Learned estimates of DFT results for possibly hypothetical materials (not simulated directly):

With ML-r²SCAN, we obtain for the point defect V_{Ga}⁰ in Ga₁₆Y₇Sb in P6/mmm (gallium chemical potential at its upper limit) a formation energy of 0.58 eV.